Surrogate-model predictions

formula & symmetry & case & theory & remark & result \\
\hline
wurtzite GaN & - & 1NN complex of the N vacancy with a vacancy left by a missing N atom & ML-estimated HSE06 & shallow levels aren't counted & location of ε(+2/+1) above the valence band edge 2.4 eV \\
CaF2 & Fm-3m & B on the Ca sublattice in the first coordination shell of Na on the Ca sublattice & ML-predicted HSE06 & shallow levels aren't counted & thermodynamic charge transition level (0/-2) from the valence band 7.95 eV \\